crystal  symmetry  system  functional  result
(310)-oriented Na4Sc4Zn7Pt8Au2 surface  Im-3m  -  ML-RPBE  RPBE-calculated hydrogen adsorption energy ΔE_H* -0.36 eV
Sc4C2TeSe  I4/mmm  (213) surface  ML-RPBE  adsorption energy of OH calculated with the RPBE functional -1.16 eV
ZrCoSb4  Cm  (20-1) surface  ML-RPBE  RPBE-calculated oxygen adsorption energy ΔE_O* -0.11 eV
(14-50)-oriented Sr6Ta2TiO13 surface  R-3  -  an ML model of the study of adsorption in HSE06+D4 (starting from r2SCAN's structures)  ΔE_F* (HSE06+D4) -0.04 eV